Estimates for ideal, clean interfaces

| Formula | Method | Remark | Work of separation [J m-2] |
|---|---|---|---|
| P63/mmc Sm(0001) on I4/mcm Mo5Ge3(110) | ML-predicted r2SCAN+rVV10 | - | 3.4 |
| hexagonal Hf5Si3 (10-11)/orthorhombic cesium lead bromide (010) interface | ML-predicted r2SCAN+rVV10 | this method failed a lab check: work of separation | 1.8 |
| P63mc MoN(10-11) on Im-3m W(110) | ML-predicted r2SCAN+rVV10 | - | 5.2 |
| orthorhombic dicobalt silicide (100)/tetragonal Ta2Ni (211) interface | ML-predicted r2SCAN+rVV10 | - | 5.9 |
| P63/mcm Ta5N6(10-10) on P63/mmc WB2(0001) | ML-predicted r2SCAN+rVV10 | - | 4.6 |
| fcc gold (100)/orthorhombic GeAsSe (001) interface | ML-predicted r2SCAN+rVV10 | this method failed a lab check: work of separation | 0.7 |
| cubic ZrRu (100)/orthorhombic thallium(III) fluoride (101) interface | ML-predicted r2SCAN+rVV10 | this method failed a lab check: work of separation | 8.6 |
| ruthenium (0001)/tin dioxide (101) (rutile type) interface | ML-predicted r2SCAN+rVV10 | this method failed a lab check: a work of adhesion's change between two substrates | 2.5 |
| cadmium (0001)/rhodium silicide (110) (FeSi type) interface | ML-predicted r2SCAN+rVV10 | this method has passed no lab check, and failed one on pairs that react | 1.6 |
| hexagonal ruthenium (0001)/orthorhombic CaAg (010) interface | ML-predicted r2SCAN+rVV10 | - | 2.5 |
| tetragonal tin (101)/orthorhombic lanthanum indate (110) interface | ML-predicted r2SCAN+rVV10 | this method failed a lab check: work of separation | 1 |
| C40 tantalum digermanide (10-11)/c-BN (100) interface | ML-predicted r2SCAN+rVV10 | this method failed a lab check: work of separation | 2.6 |
| fcc copper (110)/hexagonal NbAu2 (11-20) interface | ML-predicted r2SCAN+rVV10 | - | 3.5 |
| P6/mmm YSi2(10-11) on Pnnm CuSe2(010) | ML-predicted r2SCAN+rVV10 | - | 1.2 |
| nickel (001)/zirconium disilicide (001) (C49 type) interface | ML-predicted r2SCAN+rVV10 | this method has passed no lab check, and failed one on pairs that react | 4.4 |
| monoclinic Ag2SiS3 (001)/cubic barium stannate (100) interface | ML-predicted r2SCAN+rVV10 | - | 0.7 |
| cubic Mo3Ga (110)/tetragonal Y2BiO2 (101) interface | ML-predicted r2SCAN+rVV10 | - | 2.4 |
| orthorhombic Cu2SnTe3 (101)/B2 TiRe (110) interface | ML-predicted r2SCAN+rVV10 | - | 2.8 |
| P-6m2 NbN(10-11) on C2 Ni5Ge3(110) | ML-predicted r2SCAN+rVV10 | - | 3.5 |
| orthorhombic BaPd (010)/L10 platinum manganese (101) interface | ML-predicted r2SCAN+rVV10 | - | 1.5 |
| L10 NbIr (101)/zinc-blende beryllium telluride (110) interface | ML-predicted r2SCAN+rVV10 | this method failed a lab check: work of separation | 1.9 |
| Fm-3m Co2MnGa(100) on Fm-3m PtIn2(111) | ML-predicted r2SCAN+rVV10 | - | 2.6 |
| Pnma CaSnO3(010) on P-4m2 InGaP2(112) [zincblende (110)] | ML-predicted r2SCAN+rVV10 | - | 1 |
| hexagonal magnesium (10-10)/hexagonal holmium (0001) interface | ML-predicted r2SCAN+rVV10 | - | 1.9 |
| Pbcn FeAl3Si2(001) on Pm-3m BaZrO3(110) | ML-predicted r2SCAN+rVV10 | this method failed a lab check: work of separation | 1.5 |
| cubic titanium carbide (100)/orthorhombic lead bromide (001) interface | ML-predicted r2SCAN+rVV10 | this method failed a lab check: work of separation | 0.4 |
| tetragonal cadmium tin phosphide (101)/rutile cobalt(II) fluoride (101) interface | ML-predicted r2SCAN+rVV10 | - | 0.6 |
| cubic yttrium dihydride (111)/hexagonal aluminum diboride (0001) interface | ML-predicted r2SCAN+rVV10 | - | 2.7 |
| Fm-3m Au(110) on Fm-3m YSe(100) | ML-predicted r2SCAN+rVV10 | - | 2 |
| β′-NbRu (101)/orthorhombic Ti3B4 (001) interface | ML-predicted r2SCAN+rVV10 | - | 4 |
| CsCl-type YbIn (110)/cubic lutetium oxide (110) interface | ML-predicted r2SCAN+rVV10 | this method failed a lab check: work of separation | 2 |
| tetragonal Mo3B2 (201)/cubic LaMg2 (100) interface | ML-predicted r2SCAN+rVV10 | - | 2.7 |